Learned estimates of DFT results (not calculations):

AcCo2Si2 (actinium cobalt silicide) [P21/c], (001) facet by ML-r2SCAN+rVV10 => surface formation energy 1.59 J/m2